Surrogate-model predictions

Task: estimate the surrogate r²SCAN+rVV10 result for CaZn2As2(0001) [P-3m1] on Sr2NI(0001) [R-3m].
Answer: work of separation 0.3 J/m²

Task: estimate the surrogate r²SCAN+rVV10 result for Pm-3m TmIn3(110) on R-3m RbSmO2(10-14) (remark: this method failed a lab check: work of separation).
Answer: work of separation 0.9 J/m²

Task: estimate the surrogate r²SCAN+rVV10 result for Cr5B3(101) [I4/mcm] on TiIr3(110) [Pm-3m].
Answer: work of separation 5.7 J/m²

Q: What does surrogate r²SCAN+rVV10 give for CsPbBr3(100) [Pm-3m] on NdOCl(001) [P4/nmm]?
A: The work of separation is 0.4 J/m².

Task: estimate the surrogate r²SCAN+rVV10 result for Dy(0001) [P6_3/mmc] on ZrO2(100) [Pca2_1] (remark: this method failed a lab check: work of separation).
Answer: work of separation 2.3 J/m²

Q: What does surrogate r²SCAN+rVV10 give for ZrS(001) [P4/nmm] on HfO2(100) [Pca2_1] (remark: this method failed a lab check: work of separation)?
A: The work of separation is 1.8 J/m².

Q: What does surrogate r²SCAN+rVV10 give for BaAg5(0001) [P6/mmm] on PrB6(111) [Pm-3m]?
A: The work of separation is 1.6 J/m².

Q: What does surrogate r²SCAN+rVV10 give for MgSe2(100) [Pa-3] on NaTmS2(0001) [R-3m]?
A: The work of separation is 0.4 J/m².